compound & symmetry & functional & remark & result \\
\hline
a-SiC$_{0.25}$ (ρ = 2.312 g/cm³) & - & ML-r²SCAN+rVV10 & a learned potential made the glass; the potential biases the coordination & mean coordination number (MCN) 3.9 \\
La3FeIn & Pm-3m & ML-r2SCAN & - & reflectivity at 550 nm 53.1 % \\